1. strontium titanium oxide (SrTi₂O₂) (I4/mmm, No. 139): ML-DFT-PBEsol formation energy from the elements -2.19 eV per atom
2. Ga2SiN3 (P21/c): ML-HSE06+D3 estimated electronic band gap 3.55 eV